{"compound": "C10H10K2O8S2", "space_group": "P2_1/c, #14", "method": "ML-DFT-HSE06", "estimated band gap Eg [eV]": 4.5}
{"compound": "A15 tungsten", "system": "dilute La dopant", "method": "ML-DFT-r2SCAN", "ΔH_sol (elemental solute reference) [eV]": 5.2}
{"compound": "Ba2Ra2Be2S3O4", "space_group": "P-1, #2", "method": "ML-DFT-r2SCAN", "effective mass of electrons [m₀]": 0.8}
{"compound": "amorphous HfSiO4 with a crystalline AlCr metal gate", "method": "ML-DFT-r2SCAN", "remark": "a learned potential made the glass", "unrelaxed Wad [J/m^2]": 1.5}
{"compound": "MgCu5Zn2 intermetallic", "space_group": "P4/ncc, #130", "method": "ML-DFT-r2SCAN", "K0 [GPa]": 120}
{"compound": "amorphous Si-Ge (9 at.% Ge, balance Si)", "method": "ML-r2SCAN with HSE06's shift", "remark": "a learned potential made the glass; this method failed a lab check", "estimated Tauc gap [eV]": 1.4}
{"compound": "Al9Sb7P2", "space_group": "I422, #97", "system": "Al_{i}, optimal growth conditions for forming the defect", "method": "ML-r2SCAN+rVV10 with HSE06 band edges", "remark": "further charges may be stable", "E_form (EF at midgap) [eV]": 1.7}
{"compound": "GaHf4N3", "space_group": "P-62m", "system": "(30-32) surface", "method": "ML-r2SCAN+rVV10", "workfunction [eV]": 3.3}
{"compound": "crystalline Zr3WN4 on amorphous Al2O3 with 4.5 O/nm² between them", "method": "ML-DFT-r2SCAN", "remark": "a learned potential made the glass; this method failed a lab check", "effective workfunction Φ_eff [eV]": 4.5}
{"compound": "plutonium nickel oxide PuNiO3", "space_group": "R3c, #161", "system": "(10-10) surface plane, from the bulk band edges", "method": "ML-r2SCAN+U", "ionisation energy [eV]": 5.1}
{"compound": "lutetium uranium niobium oxide Lu5UNb3O15", "space_group": "P1, #1", "method": "ML-DFT-r2SCAN", "modulus of rigidity (G) [GPa]": 75}
{"compound": "barium strontium titanium oxide BaSr2TiO5", "space_group": "Immm, #71", "method": "ML-DFT-r2SCAN", "formation energy [eV/atom]": -3.2}
{"compound": "potassium iron plutonium oxide K2FePuO6", "space_group": "Fm-3m, #225", "system": "temp. 300 K", "method": "ML-r2SCAN+U", "monoisotopic lattice thermal conductivity [W/(m K)]": 6}
{"compound": "Fr3RbGe2Te6", "space_group": "Pm, #6", "method": "ML-DFT-HSE06", "estimated band gap Eg [eV]": 1.6}
{"compound": "RbGaSe2", "space_group": "I4/mcm", "system": "(110) surface", "method": "ML-RPBE", "energy of hydrogen adsorption with the revised Perdew–Burke–Ernzerhof (RPBE) functional [eV]": 1.4}
{"compound": "NiBaGa4 intermetallic", "space_group": "P4/mmm, #123", "method": "ML-DFT-r2SCAN", "formation energy [eV/atom]": -0.3}